Properties predicted by machine learning for materials that may not exist:

Formula  Space group  Theory  Result
monoclinic Ba2IBrO  C2/c  ML-r2SCAN and r2SCAN+rVV10  ε∞ 3.43
trigonal CsIn3S2  P-3m1  ML-r2SCAN meta-GGA  r2SCAN high-frequency relative permittivity 7.23
monoclinic Na2Se2O5  P2_1/m  ML-r2SCAN meta-GGA  ε∞ 2.78
monoclinic BaCeCl5  C2/c  ML-HSE06 hybrid DFT  ε∞ 3.19
tetragonal Cu5AsPO10  I-4  ML-HSE06 hybrid DFT  ε∞ 3.90
tetragonal LiBi2AgO4  P4/mmm  ML-r2SCAN meta-GGA  r2SCAN high-frequency relative permittivity 6.58
monoclinic ordered In0.6Al0.4Sb  C2  ML-HSEsol  ε∞ 11.9
rhombohedral Te6S5O10  R3  ML-r2SCAN meta-GGA  ε∞ 4.96
orthorhombic Ba5Sb2O2  Ima2  ML-HSE06 hybrid DFT  ε∞ 6.53
monoclinic RbMo6(CN2)2F21  Cm  ML-r2SCANh  ε∞ 2.53
monoclinic MgBr2·9H2O  C2/c  ML-r2SCAN meta-GGA  ε∞ 2.39
Ba2SrV2O8  R-3m  ML-r2SCAN meta-GGA  ε∞ 3.66
monoclinic Cs3Mo2O7Br  Cc  ML-HSE06 hybrid DFT  ε∞ 2.69
Bi12HfO20  R3  ML-HSE06 hybrid DFT  ε∞ 5.30
rhombohedral TiV2SO6  R3  ML-r2SCAN+U and HSE06  ε∞ 6.55
rhombohedral Ba3MnUS6  R-3c  ML-r2SCAN meta-GGA  r2SCAN high-frequency relative permittivity 5.98
RaCa3Ti4O12  P4/mmm  ML-r2SCAN meta-GGA  ε∞ 5.66
tetragonal Na2Ag2TiS4  I-42m  ML-r2SCAN meta-GGA  r2SCAN high-frequency relative permittivity 4.91
monoclinic CdAl2Br8  C2/m  ML-HSE06 hybrid DFT  ε∞ 3.12
La11Y5O24  C2  ML-HSE06 hybrid DFT  ε∞ 3.69
Hf3N4  Fd-3m  ML-r2SCAN meta-GGA  ε∞ 8.1
CuCdCl4·4H2O  P-1  ML-HSE06 hybrid DFT  ε∞ 2.82
monoclinic Y2TaO5  C2/m  ML-r2SCAN meta-GGA  ε∞ 4.94
tetragonal RaSrTi2O6  P4/mmm  ML-HSE06 hybrid DFT  ε∞ 5.34